triclinic Fr$_{2}$ZrTcF$_{8}$ (P-1) by ML-HSE06 hybrid DFT → estimated electronic band gap 3.6 eV
orthorhombic SrAlO$_{3}$ (Imma) by ML-HSE06 hybrid DFT → estimated electronic band gap 0.0 eV
rhombohedral LiSr$_{6}$Ga$_{6}$TaO$_{18}$ (R-3) by ML-GW (G0W0 from r2SCAN) → estimated electronic band gap 6.0 eV
Sr4Zr2BPO8 (Fdd2) by ML-G0W0 with spin-orbit coupling → estimated electronic band gap 3.0 eV
orthorhombic CoSn$_{2}$F$_{11}$ (Ibam) by ML-HSE06 hybrid DFT → estimated electronic band gap 3.6 eV
monoclinic BiCrSe$_{2}$ (P2$_{1}$/m) by ML-HSE06 hybrid DFT → estimated electronic band gap 0.0 eV
triclinic CaBe$_{3}$Cr$_{8}$Ge$_{4}$N$_{16}$ (P1) by ML-HSE06 hybrid DFT → estimated electronic band gap 1.5 eV
tetragonal Cs$_{2}$ScBr$_{5}$ (P4/mmm) by ML-QSGW → estimated electronic band gap 6.5 eV
hexagonal CaZn$_{3}$S$_{4}$ (P6$_{3}$/mmc) by ML-HSE06 hybrid DFT → estimated electronic band gap 2.9 eV
triclinic Sm$_{4}$Al$_{6}$Cr$_{3}$S$_{3}$O$_{21}$ (P-1) by ML-HSE06 hybrid DFT (remark: 4f levels left out) → estimated electronic band gap 2.7 eV
monoclinic Ba$_{3}$Fe$_{2}$S$_{8}$ (C2/m) by ML-HSE06 hybrid DFT → estimated electronic band gap 0.3 eV
monoclinic ZnAg$_{4}$Sb$_{3}$Se$_{4}$S$_{4}$ (P2$_{1}$/m) by an ML model of an optimally tuned hybrid with spin-orbit coupling → estimated electronic band gap 0.5 eV
rhombohedral RbNb$_{3}$Mo$_{2}$O$_{14}$ (R-3m) by ML-HSE06 hybrid DFT → estimated electronic band gap 3.6 eV
trigonal Zr$_{12}$Mn$_{2}$Tl$_{3}$SnTe$_{17}$ (P3m1) by ML-HSE06 hybrid DFT → estimated electronic band gap 0.0 eV
trigonal Li$_{2}$SrSe$_{2}$ (P-3m1) by ML-HSE06 hybrid DFT → estimated electronic band gap 3.7 eV
rhombohedral Mg$_{3}$Zn$_{2}$InAu$_{6}$ (R-3m) by ML-HSE06 hybrid DFT → estimated electronic band gap 0.0 eV